Surrogate-model predictions

| formula | method | remark | W_sep [J m-2] |
|---|---|---|---|
| monoclinic Ni3Sn4 (100) on tetragonal SnO (001) | estimated r2SCAN+rVV10 | this method failed a lab check: work of separation | 1.17 |